Machine-learning estimates, not calculations

When Mn substituting for La as a nearest neighbour of interstitial Cr in A-type La2O3 is calculated with ML-HSE06, the defect-pair binding energy for Mn_La(-1) + Cr_i(+2) → Mn_La–Cr_i(+1) is 1.46 eV.
We ran estimated HSE06 on Cl on S's site next to Mg on Mo's site in 2H-MoS2 and found that its energy gain upon Cl_S(0) + Mg_Mo(-2) → Cl_S–Mg_Mo(-2) is 1.68 eV.
We ran surrogate HSE06 on a complex of substitutional calcium on the silicon sublattice and a Na_i interstitial in β-Si3N4 and found that its binding energy (positive if they attract) (between neutral defects) is 5.24 eV.
We ran ML-estimated HSE06 on a complex of a N_O substitution and interstitial Cl in sinoite (Si2N2O) and found that its defect-pair binding energy for N_O(0) + Cl_i(+1) → N_O–Cl_i(+1) is 1.27 eV.